Rough figures, taken from calculations and perturbed at random.

The binding energy (positive if they attract) (As_Si(+1) + C_Si(0) → As_Si–C_Si(+1)) for the As_{Si}–C_{Si} center in zincblende Si0.5Ge0.5 (long-range-ordered alloy) (remark: As_Si–C_Si(+1) can rearrange into a lower defect; C_Si(0) can rearrange into a lower defect), according to approximate r2SCAN, is about 0.11 eV.
With the approximate HSE06 functional, the binding energy (positive if they attract) (N_Se(-1) + N_Se(-1) + 5 h⁺ → N_Se–N_Se(+3)) for N on Se's site next to N on Se's site in zinc-blende ZnSe (F-43m) works out to 3.48 eV.
For a system consisting of P on N's site next to a vacancy of Ga in wurtzite GaN (P63mc) (remark: P_N–v_Ga can rearrange into a lower defect), the approximate HSE06 binding energy (positive if they attract) (P_N(0) + v_Ga(-2) → P_N–v_Ga(-2)) is 1.79 eV.
Q: What is the approximate HSE06 binding energy (positive if they attract) (Ga_Al(0) + v_Al(-3) → Ga_Al–v_Al(-3)) for the Ga_{Al}–V_{Al} center in alpha-aluminum oxide (No. 167) (remark: Ga_Al–v_Al can rearrange into a lower defect; v_Al can rearrange into a lower defect)? A: 0.1 eV.
